Estimated by a model fitted to DFT

Within ML-estimated DFT-HSE06, the Li–P complex (Li_{i}–P_{As}) in gallium arsenide (GaAs) is found to have a binding energy for P_{As}^× + Li_{i}^• -> (P_{As}-Li_{i})^• (isolated defects minus complex) of -0.07 eV.
Within ML-DFT-HSE06, the Mn–Hf complex (Mn_{i}–Hf_{Ga}) in gallium phosphide (GaP) is found to have a binding energy for Hf_{Ga}^• + Mn_{i}′ -> (Hf_{Ga}-Mn_{i})^× (isolated defects minus complex) of 0.71 eV.
Within ML-predicted DFT-HSE06, Mg on Zr's site next to Ti on Hf's site in HfZrO4 (Pc) (an ordered alloy) is found to have a binding energy for Mg_{Zr}′′ + Ti_{Hf}^× -> (Mg_{Zr}-Ti_{Hf})′′ (isolated defects minus complex) of 0.2 eV.
The vacancy–Al complex (V_{Zn}–Al_{Zn}) in zinc telluride (ZnTe) was studied in estimated DFT-HSE06, where its binding energy for neutral pair from neutral constituents (isolated defects minus complex) equals 2.42 eV.
Within ML-predicted DFT-HSE06, the Zn–Be complex (Zn_{Al}–Be_{Al}) in corundum (alumina) is found to have a binding energy for Fermi energy at the conduction band edge (isolated defects minus complex) of -0.41 eV.
Within surrogate DFT-HSE06, interstitial H next to interstitial H in bixbyite In2O3 (Ia-3) is found to have a binding energy for H_{i}^• + H_{i}^• -> (H_{i}-H_{i})^•• (isolated defects minus complex) of -0.28 eV.
The K–Si complex (K_{i}–Si_{O}) in cubic scandium oxide was studied in ML-predicted DFT-HSE06, where its binding energy for Si_{O}′ + K_{i}^• -> (Si_{O}-K_{i})^× (isolated defects minus complex) equals 0.65 eV.
Within ML-DFT-HSE06, vanadium at an interstitial site next to a B-on-Ga substitution in gallium nitride (GaN) is found to have a binding energy for B_{Ga}^× + vanadium_{i}^••• -> (B_{Ga}-vanadium_{i})^••• (isolated defects minus complex) of 1.48 eV.
As on Si's site next to Sb on Si's site in 4H-SiC (P63mc) was studied in ML-predicted DFT-HSE06, where its binding energy for As_{Si}^• + Sb_{Si}^• -> (As_{Si}-Sb_{Si})^•• (isolated defects minus complex) equals -0.46 eV.
The Sn–C complex (Sn_{Ge}–C_{Ge}) in zincblende SiGe (an ordered alloy) was studied in ML-estimated DFT-HSE06, where its binding energy for C_{Ge}^× + Sn_{Ge}^× -> (C_{Ge}-Sn_{Ge})^× (isolated defects minus complex) equals 0.14 eV.
The Sn–Se complex (Sn_{Hf}–Se_{O}) in m-hafnium oxide was studied in ML-estimated DFT-HSE06, where its binding energy for Fermi energy at mid-gap (isolated defects minus complex) equals 0.61 eV.
Interstitial Co next to interstitial Cr in diamond cubic Si (Fd-3m) was studied in ML-predicted DFT-HSE06, where its binding energy for neutral pair from neutral constituents (isolated defects minus complex) equals 0.58 eV.
Within ML-estimated DFT-HSE06, the F–Cu complex (F_{i}–Cu_{i}) in alpha-quartz silica (#154) is found to have a binding energy for Cu_{i}^• + F_{i}′ -> (Cu_{i}-F_{i})^× (isolated defects minus complex) of 1.45 eV.
Within estimated DFT-HSE06, a vacancy of N next to interstitial Co in h-BN (P63/mmc) is found to have a binding energy for V_{N}^• + Co_{i}^• -> (V_{N}-Co_{i})^•• (isolated defects minus complex) of 0.27 eV.
Within surrogate DFT-HSE06, Hf on Ga's site next to Mo on Ga's site in β-Ga2O3 (C2/m) is found to have a binding energy for neutral pair from neutral constituents (isolated defects minus complex) of 0.07 eV.
The Li–Be complex (Li_{i}–Be_{i}) in germanium (Ge) was studied in ML-predicted DFT-HSE06, where its binding energy for neutral pair from neutral constituents (isolated defects minus complex) equals 0.51 eV.
Within ML-DFT-HSE06, the Fe–Ti complex (Fe_{i}–Ti_{Mo}) in 2H-molybdenum disulfide (#194) is found to have a binding energy for Ti_{Mo}′′ + Fe_{i}^• -> (Ti_{Mo}-Fe_{i})′ (isolated defects minus complex) of 1.14 eV.
Within ML-DFT-HSE06, the vacancy–Sc complex (V_{Zr}–Sc_{Zr}) in baddeleyite (zirconia) is found to have a binding energy for Sc_{Zr}′ + V_{Zr}′′ -> (Sc_{Zr}-V_{Zr})′′′ (isolated defects minus complex) of -0.06 eV.
Lu on Ga's site next to Mg on Ga's site in InGaZnO4 (P2/m) (an ordered alloy) was studied in ML-predicted DFT-HSE06, where its binding energy for Lu_{Ga}^× + Mg_{Ga}′ -> (Lu_{Ga}-Mg_{Ga})′ (isolated defects minus complex) equals 0.06 eV.
Lu on W's site next to interstitial F in 2H-WSe2 (P63/mmc) was studied in ML-predicted DFT-HSE06, where its binding energy for Lu_{W}^× + F_{i}′ -> (Lu_{W}-F_{i})′ (isolated defects minus complex) equals 0.61 eV.
Within ML-predicted DFT-HSE06, the Cl–S complex (Cl_{i}–S_{N}) in aluminum nitride (AlN) is found to have a binding energy for Fermi energy at the valence band edge (isolated defects minus complex) of -0.51 eV.
Within ML-estimated DFT-HSE06, Al on In's site next to a vacancy of Ga in CuAu-I ordered InGaAs2 (P-4m2) (an ordered alloy) is found to have a binding energy for Fermi energy at the conduction band edge (isolated defects minus complex) of -0.02 eV.
The H–Zn complex (H_{i}–Zn_{Hf}) in hafnium silicate (HfSiO4) (#141) was studied in estimated DFT-HSE06, where its binding energy for neutral pair from neutral constituents (isolated defects minus complex) equals 6.34 eV.
Within ML-DFT-HSE06, the Zn–As complex (Zn_{Si}–As_{N}) in β-silicon nitride is found to have a binding energy for Fermi energy at mid-gap (isolated defects minus complex) of 0.43 eV.
Within ML-predicted DFT-HSE06, the Ti–In complex (Ti_{Be}–In_{Be}) in wurtzite beryllium oxide (#186) is found to have a binding energy for In_{Be}′ + Ti_{Be}^× -> (In_{Be}-Ti_{Be})′ (isolated defects minus complex) of 1.28 eV.
The P–Lu complex (P_{In}–Lu_{In}) in indium phosphide (InP) was studied in ML-estimated DFT-HSE06, where its binding energy for Lu_{In}^× + P_{In}^× -> (Lu_{In}-P_{In})^× (isolated defects minus complex) equals 0.23 eV.
The Li–Hf complex (Li_{Zr}–Hf_{Zr}) in zircon-type ZrSiO4 was studied in surrogate DFT-HSE06, where its binding energy for neutral pair from neutral constituents (isolated defects minus complex) equals 0.09 eV.
Within ML-DFT-HSE06, Si on O's site next to interstitial Na in alpha-SnO (P4/nmm) is found to have a binding energy for neutral pair from neutral constituents (isolated defects minus complex) of 0.33 eV.
Nb on Si's site next to interstitial F in Si2N2O (Cmc21) was studied in surrogate DFT-HSE06, where its binding energy for Nb_{Si}^× + F_{i}′ -> (Nb_{Si}-F_{i})′ (isolated defects minus complex) equals 0.86 eV.
Within surrogate DFT-HSE06, interstitial Co next to interstitial Ni in zinc-blende CdTe (F-43m) is found to have a binding energy for Co_{i}^• + Ni_{i}^•• -> (Co_{i}-Ni_{i})^••• (isolated defects minus complex) of -0.52 eV.
Within ML-predicted DFT-HSE06, the Ni–Mn complex (Ni_{i}–Mn_{i}) in aluminum arsenide (AlAs) is found to have a binding energy for Mn_{i}^• + Ni_{i}^• -> (Mn_{i}-Ni_{i})^•• (isolated defects minus complex) of 0.17 eV.
Within estimated DFT-HSE06, C on La's site next to K on La's site in hexagonal La2O3 (P-3m1) is found to have a binding energy for C_{La}′′′′′ + K_{La}′′ -> (C_{La}-K_{La})′′′′′′′ (isolated defects minus complex) of -0.86 eV.